Estimates for ideal, clean interfaces

According to ML-r2SCAN+rVV10, Fd-3m Fe3O4(100) on Pnma FeB(210) has a work of separation of 1.91 J/m². According to ML-r2SCAN+rVV10, CoSi(111) [P2<sub>1</sub>3] deposited on MoP(0001) [P-6m2] has a work of separation of 5.06 J/m².